Machine-learning estimates, not calculations

Li(110)/OsO<sub>2</sub>(101) interface by estimated r²SCAN+rVV10 (remark: this method has passed no lab check, and failed one on pairs that react) → interface separation energy 2.9 J m⁻²
Nb<sub>5</sub>Te<sub>4</sub>(100) on an YB<sub>12</sub>(100) substrate by estimated r²SCAN+rVV10 → work of separation per unit area 0.9 J m⁻²
ZrNi<sub>3</sub>(10-10) on a Ga<sub>2</sub>Te<sub>5</sub>(100) substrate by estimated r²SCAN+rVV10 (remark: this method failed a lab check: work of separation) → work of separation per unit area 2.3 J m⁻²
TmAu(110) on a Pd<sub>2</sub>Ge(10-10) substrate by estimated r²SCAN+rVV10 → work of separation per unit area 3 J m⁻²
TaRu(111) on a MoSi<sub>2</sub>(110) substrate by estimated r²SCAN+rVV10 → work of separation per unit area 5.1 J m⁻²
Pa-3 CuS2(110) on Fm-3m Pt(100) by estimated r²SCAN+rVV10 → work of separation per unit area 2.5 J m⁻²
I41md NbAs(101) on R3m GeTe(11-20) by estimated r²SCAN+rVV10 (remark: this method failed a lab check: work of separation) → work of separation per unit area 1.4 J m⁻²
CuS<sub>2</sub>(100) on a SrSe(100) substrate by estimated r²SCAN+rVV10 (remark: this method failed a lab check: work of separation) → work of separation per unit area 0.4 J m⁻²
AgMg(110) on Pd2Si(10−11) (Fe2P structure) by estimated r²SCAN+rVV10 (remark: this method has passed no lab check, and failed one on pairs that react) → interface separation energy 2.3 J m⁻²
LaCu<sub>2</sub>(0001) on a hexagonal BN(0001) substrate by estimated r²SCAN+rVV10 (remark: this method failed a lab check: work of separation) → work of separation per unit area 0.5 J m⁻²
tetragonal YSi<sub>2</sub>(101) on an Ag<sub>2</sub>BaGeS<sub>4</sub>(110) substrate by estimated r²SCAN+rVV10 (remark: this method failed a lab check: work of separation) → work of separation per unit area 1.5 J m⁻²
RbSmSe<sub>2</sub>(10-14) on a B<sub>2</sub>O<sub>3</sub>(01-11) substrate by estimated r²SCAN+rVV10 → work of separation per unit area 0.5 J m⁻²
ErMg(100) on a La<sub>2</sub>Zr<sub>2</sub>O<sub>7</sub>(110) substrate by estimated r²SCAN+rVV10 (remark: this method failed a lab check: work of separation) → work of separation per unit area 1.4 J m⁻²
Pb(100) on a Ti<sub>5</sub>Si<sub>3</sub>(10-10) substrate by estimated r²SCAN+rVV10 → work of separation per unit area 2.1 J m⁻²
NbAs<sub>2</sub>(20-1) on a HfS<sub>2</sub>(0001) substrate by estimated r²SCAN+rVV10 (remark: this method failed a lab check: work of separation) → work of separation per unit area 0.4 J m⁻²
SrSn(001) on a NiSb(10-10) substrate by estimated r²SCAN+rVV10 → work of separation per unit area 1.3 J m⁻²
Cr<sub>3</sub>C<sub>2</sub>(001) on a PbI<sub>2</sub>(0001) substrate by estimated r²SCAN+rVV10 (remark: this method failed a lab check: work of separation) → work of separation per unit area 0.8 J m⁻²
Nb(110) on a Cu<sub>3</sub>AsS<sub>4</sub>(110) substrate by estimated r²SCAN+rVV10 (remark: this method failed a lab check: work of separation) → work of separation per unit area 3.3 J m⁻²
YZn(111) on a Cr<sub>2</sub>O<sub>3</sub>(0001) substrate by estimated r²SCAN+rVV10 (remark: this method failed a lab check: work of separation) → work of separation per unit area 4.2 J m⁻²
Pnma PtGe(011) on Fm-3m Pt(100) by estimated r²SCAN+rVV10 → work of separation per unit area 3.5 J m⁻²
TiAlN<sub>2</sub>(001) [rock salt (100)] on a NbAs<sub>2</sub>(20-1) substrate by estimated r²SCAN+rVV10 → work of separation per unit area 1.9 J m⁻²
NbSe<sub>2</sub>(0001) on a CrB(021) substrate by estimated r²SCAN+rVV10 → work of separation per unit area 2.6 J m⁻²
FePt(101) on a Mo<sub>3</sub>B<sub>2</sub>(100) substrate by estimated r²SCAN+rVV10 → work of separation per unit area 4.2 J m⁻²
tetragonal Ti4O5 (001)/cubic K2PtCl6 (100) by estimated r²SCAN+rVV10 (remark: this method failed a lab check: work of separation) → work of separation per unit area 1.5 J m⁻²